Approximate values: calculated results with some random noise added.

Modelling S for Si in plane 2 (site 1, with 1 Ti and 4 Si as neighbours) at a contact of amorphous Ti0.50Si0.50 on Si, sample 11 with approximate r²SCAN (VASP, relaxed), one finds that the segregation energy from the bulk is about -1.4 eV.
[approximate r2SCAN] The top of the highest hop in which the guest moves for In migration by the vacancy mechanism in TiO2 (I41/amd, anatase, on Ti's site, paired with a vacancy of Ti, charge -5) (remark: The guest and the vacancy have formal charges of one sign, so they may repel, and be kept together only by the definition) is 2.0 eV.
Method: approximate r²SCAN+rVV10 with HSE06 band edges; property: valence offset (film less substrate); structure: the orthorhombic SrCaSn (001)/tetragonal MgGeP₂ (110) interface; value: 1.49 eV.
Question: For the scandium–gallium complex (Sc_Mg–Ga_Mg) in magnesium oxide (MgO) (Fm3̄m, cubic), what is the binding energy (positive if they attract) (between neutral defects) in approximate HSE06? Answer: about 1.64 eV.
Method: approximate r2SCAN; property: transition level above valence band (+1/0); structure: the carbon–tin complex (Cᵢ–Sn_Si) in diamond cubic silicon (Fd3̄m, cubic); value: about 0.34 eV.
The approximate r2SCAN activation energy of diffusion for Mg migration by the vacancy mechanism in Au (Fm-3m, fcc, on Au's site, paired with a vacancy of Au) is about 0.8 eV.
In this work, the segregation energy (from the interior of AlAs) for In in place of Al or Ga at the interface of AlAs on GaAs(001) (0.78×10¹⁴ per cm²) at the approximate r2SCAN level is about 0.1 eV.
Going by approximate HSE06, the top of the highest hop in which the guest moves for Ge migration by the vacancy mechanism in Ga2O3 (C2/m, β-phase, on Ga's site, paired with a vacancy of Ga, charge -2) should be about 3.00 eV.
Property: hole barrier; system: hexagonal Ti₂AlC (0001)/monoclinic In₂Ge₂O₇ (110) (remark: this method failed a lab check: a barrier's change between two metals on one substrate); approximate r²SCAN+rVV10 with HSE06 band edges value: about 4.3 eV.
The approximate r2SCAN prediction for the segregation energy (from the interior of GaAs) of the Ge-for-Al or Ge-for-Ga substitution at the heterointerface of AlAs on (001)-oriented GaAs (0.78 x 10^14 cm^-2) is -0.01 eV.
The approximate HSE06 result for the energy relative to the main interface site (as an interstitial, in the interface) of F as an interstitial at the interface of AlN on GaN(0001) (2.85×10¹⁴ per cm²) is -0.1 eV.
For a system consisting of vacancy-assisted diffusion of substitutional tin on aluminum sites in θ-aluminum oxide (charge state -2) (remark: The r2SCAN search in the smaller supercell gave a path whose top lies 0.3 eV above this path's highest saddle in that same cell), the approximate HSE06 migration barrier (along [0 1 0]) is 2.37 eV.
System: Tl in place of Ge or Si at the interface of Ge on Si0.25Ge0.75(001) (1.59×10¹⁴ per cm²) (remark: the alloy is an ordered stand-in); functional: approximate r2SCAN; partition energy (inside Ge less inside Si0.25Ge0.75): -0.06 eV.
Evaluating the segregation energy from the bulk for sample 2 of the contact of amorphous Mo₀.₃₃Si₀.₆₇ on silicon with Si replaced by Sb at plane 5, site 1 (4 Si neighbours) with approximate HSE06 + spin-orbit coupling gives -0.44 eV.
According to approximate r²SCAN+rVV10 with HSE06 band edges, the hole barrier from the lower sheet into the upper for a bilayer with PtSSe on top of HfNI (remark: this method failed a lab check: barrier for holes) equals about 0.85 eV.
The approximate HSE06 data give the transition level above valence band (-2/-3) for a vacancy of Mo next to a vacancy of Mo in 2H-MoS2 (P63/mmc) (remark: v_Mo–v_Mo(-3) may not be converged; v_Mo–v_Mo can rearrange into a lower defect) as about 0.93 eV.
Result for F-43m AlAs(110) on P42/nmc HgI2(001), approximate r²SCAN+rVV10 level, work of separation: about 0.2 J/m².
